ML estimates for materials that may not exist (not simulated directly).

ML-DFT (r2SCAN) run on IrRh3Ga2 in Cmmm finished: density = 13 g/cm³